Surrogate-model predictions for real and hypothetical materials:

ML-DFT-r2SCAN run on Ag3PtCl2F6 (No. 12) finished: predicted band gap = 0.00 eV
ML-r2SCANh run on MgZnH4C8O8 (No. 6) (remark: without LO-TO splitting) finished: highest phonon wavenumber at q = 0 (without LO–TO splitting) = 3356 cm-1
ML-DFT-HSE06 run on amorphous Si43Sr34Ti23 oxide (remark: a learned potential made the glass) finished: predicted E_g including tail states = 4.67 eV
ML-r2SCAN+rVV10 with HSE06 band edges run on CuAu (101)/orthorhombic perovskite-type YAlO3 (100) finished: n-SBH = 3.61 eV
ML-DFT-r2SCAN run on Zr3VAs4Pd3Ru (C2) finished: electronic part of the relative permittivity (ε_el) = 20.7
ML-r2SCAN+rVV10 run on Cu2GaBS4 (No. 82), (100) surface finished: surface formation energy = 1.02 J m⁻²
ML-DFT-r2SCAN run on ZrHf glass (atomic ratio Zr:Hf = 55:45, density 2.637 g/cm³) (remark: a learned potential made the glass) finished: ε_s = 17.4
ML-DFT-r2SCAN run on Mg (No. 139), dilute limit of In doping finished: enthalpy of dissolution of the solute from its elemental form = -0.29 eV
ML-r2SCAN and HSE06 run on Sr6CaFe2O12 (No. 12) finished: static dielectric constant ε_0 = 20.6
ML-DFT-r2SCAN run on Zr31VO32 (No. 221) finished: incompressibility = 214 GPa
ML-DFT-r2SCAN run on AgCu3Ti2Ta2O12 (No. 201), neutral O monovacancy, O-rich conditions finished: defect formation energy = 3.86 eV
ML-DFT-r2SCAN run on Os8Ga4Sn3Ge6 (No. 15), temperature: 300 finished: isotopically pure average lattice thermal conductivity at 300 K (r2SCAN, BTE) = 1.35 W m⁻¹ K⁻¹
ML-DFT-r2SCAN run on BaNi5P2 (No. 71) finished: incompressibility = 113 GPa
ML-DFT-HSE06 run on Cu2Co3O5 (No. 7) finished: electronic part of the relative permittivity (ε_el) = 5.44
ML-DFT-r2SCAN run on PtSn2 (No. 205), neutral Sn monovacancy, Sn-rich conditions finished: defect formation energy = 1.23 eV
ML-r2SCAN with HSE06's shift run on amorphous B–Na–K–O (30.2 at.% B, 8.8 at.% Na, 7.4 at.% K and 53.5 at.% O) (remark: a learned potential made the glass; this method failed a lab check) finished: predicted Tauc gap = 6.44 eV